Q: What does ML-r2SCAN+rVV10 give for the AcKSe4Si (11-1) surface (P21/m, #11)?
A: The surface formation energy is 0.33 J/m2.